A fitted model's guesses for materials that may not exist

[ML-HSE06 + SOC] interface of Ge₀.₅Si₀.₅ with Ga₀.₆₈₇₅In₀.₃₁₂₅As grown on In₀.₂₅Al₀.₇₅As(001) (remark: this method failed a lab check): electron barrier from the first layer into the second = -0.01 eV
[ML-r2SCAN+U] ZnMoO2(PO4) (P21/c): hole mass = 9.2 m_e
[ML-HSE06 + SOC] In0.625Ga0.375As/InP0.5Sb0.5 on In0.5625Al0.4375As0.3125Sb0.6875(001) (remark: this method failed a lab check): hole barrier from the first layer into the second = 0.03 eV
[ML-r2SCAN+rVV10] Ga₂Sn₂Se₅ (Pna2₁): formation energy = -0.56 eV/atom